glassy Te0.48Si0.31Ti0.14Ba0.07O1.93 by ML-r²SCAN (remark: a learned potential made the glass) -> static relative permittivity 14
glassy Ta0.94Zr0.06O2.47 by ML-r²SCAN (remark: a learned potential made the glass) -> static relative permittivity 20